Compound, Symmetry, Theory, Result
BiCaSe, No. 63, ML-r2SCAN+rVV10, resistivity times mean free path along worst axis 217 ×10⁻¹⁶ Ω m²
ordered Mg₀.₂Hg₀.₈Te, No. 119, ML-r2SCAN, strongest infrared line 217 cm-1
Au₂Hf₃, No. 127, ML-r2SCAN+rVV10, plasmonic quality −ε1/ε2 at 633 nm 0.22
As₁₆Bi₈O₃₅, No. 1, ML-r2SCAN+rVV10 shifted to the HSE06 gap, refractive index at long wavelengths 2.13